# ML estimates for possibly hypothetical materials (not first-principles results)

ML-r2SCAN+U+rVV10 run on orthorhombic Br₅Cs₂IMo [Fmm2] finished: hole effective mass along [001] = 2.53 mₑ
ML-DFT (r2SCAN) run on rhombohedral O₆RhSr₃Y [R3̄c] finished: hole effective mass along [001] = 2.70 mₑ